| compound | method | remark | ideal work of separation (W_sep) [J/m²] |
|---|---|---|---|
| Au(111) on Hf-terminated orthorhombic perovskite-type SrHfO3(010) | ML-r2SCAN+rVV10 | this method failed a lab check | 1.0 |
| Re(0001) on tugarinovite-type WO2(111) | ML-r2SCAN+rVV10 | this method failed a lab check | 2.4 |